Approximate values from a learned model for real and hypothetical materials (not first-principles results)

When CaCdO14Ta3Tl3 (P-31m, No. 162) is calculated with ML-r2SCAN, the electronic permittivity by r2SCAN is 5.5.